Learned estimates of DFT results for possibly hypothetical materials (not calculations)

A substitutional sulfur impurity at the phosphorus site in ordered Ga0.875Al0.125P (space group F-43m) was studied in ML-HSE06 (remark: further charges may be stable), where its E_CBM - E(+/0) equals 0.02 eV.
Within ML-r²SCAN with HSE06 band edges, a substitutional chlorine impurity at the oxygen site in CsK2Ho(PO4)2 (space group P-3m1) (remark: further charges may be stable; 4f levels left out) is found to have an E_CBM - E(+/0) of 2.67 eV.
Within ML-DD-RSH-CAM, interstitial hydrogen in YTeF (space group P4/nmm) (remark: further charges may be stable) is found to have an E_CBM - E(+/0) of 0.42 eV.
Within ML-HSE06, a substitutional chlorine impurity at the selenium site in GeIrSe (space group P21) (remark: further charges may be stable) is found to have an E_CBM - E(+/0) of 0.61 eV.
Within ML-HSE06, Nb on Po's site in PoO2 (space group Fm-3m) (remark: further charges may be stable) is found to have an E_CBM - E(+/0) of 0.00 eV.
Interstitial hydrogen in potassium tritelluride (K2Te3) (space group Cmc21) was studied in ML-HSE06 (remark: further charges may be stable), where its E_CBM - E(+/0) equals 0.23 eV.
Within ML-HSE06, a selenium interstitial in CaZn4Se5 (calcium zinc selenide) (space group R3m) (remark: further charges may be stable) is found to have an E_CBM - E(+/0) of 1.85 eV.
Interstitial hydrogen in Mg2InSbN4 (space group Pmn21) was studied in ML-HSE06 (remark: further charges may be stable), where its E_CBM - E(+/0) equals 0.01 eV.
Within ML-DD-RSH-CAM, a substitutional tungsten impurity at the antimony site in half-Heusler ZrRhSb (remark: further charges may be stable) is found to have an E_CBM - E(+/0) of 0.93 eV.
Interstitial hydrogen in Ba3P2O6 (space group R-3m) was studied in ML-HSE06 (remark: further charges may be stable), where its E_CBM - E(+/0) equals 1.98 eV.
An oxygen vacancy in Lu3ScO6 (lutetium scandium oxide) (space group R-3) was studied in ML-HSE06 (remark: further charges may be stable), where its E_CBM - E(+/0) equals 1.89 eV.
Within ML-DD-RSH-CAM, a substitutional carbon impurity at the tin site in HfSnS3 (hafnium tin sulfide) (space group Pnma) (remark: further charges may be stable) is found to have an E_CBM - E(+/0) of 1.49 eV.
Within ML-HSE06, a substitutional nickel impurity at the copper site in CuAu-ordered copper aluminum disulfide (remark: further charges may be stable) is found to have an E_CBM - E(+/0) of 1.95 eV.
Within ML-DD-RSH-CAM, an antimony vacancy in half-Heusler TaRuSb (remark: further charges may be stable) is found to have an E_CBM - E(+/0) of 0.55 eV.
A hydrogen vacancy in N8H8O2 (space group P21/c) was studied in ML-r²SCAN+rVV10 with HSE06 band edges (remark: further charges may be stable), where its E_CBM - E(+/0) equals 4.47 eV.
Interstitial lithium in ordered Hg0.75Cd0.25S (space group Pmn21) was studied in ML-DD-RSH-CAM (remark: further charges may be stable), where its E_CBM - E(+/0) equals 0.02 eV.